Within ML-r2SCAN+rVV10, the (001) surface of RbAgSe4 in P212121, No. 19 is found to have a valence band maximum below the vacuum level of 4.3 eV. Within ML-r2SCAN meta-GGA, Eu3Nb2VO12 in P312, No. 149 is found to have a heat of formation of -3.1 eV atom⁻¹. Within ML-r2SCAN meta-GGA, the (11-20) surface of K3AuS2 in R-3c, No. 167 is found to have a valence band maximum below the vacuum level of 3.0 eV. Within ML-r2SCAN+rVV10, RbAg2OCl in P4/mmm, No. 123 is found to have a predicted bandgap of 0.6 eV. KMgH3(110) on InP(110) was studied in ML-r2SCAN+rVV10 with HSE06 band edges, where its valence-band offset (KMgH3 minus InP) equals -1.9 eV. Within ML-r2SCAN meta-GGA, Rh5SiAs in P4/mmm, No. 123 is found to have a Drude plasma energy ħΩ_p of 4.7 eV. Within ML-r2SCAN+rVV10, amorphous Ge38Te40S22 (remark: a learned potential made the glass) is found to have a ΔEf of 0.0 eV atom⁻¹. GaPa3O9 in C2/c, No. 15 was studied in ML-HSE06 hybrid DFT, where its predicted bandgap equals 4.5 eV.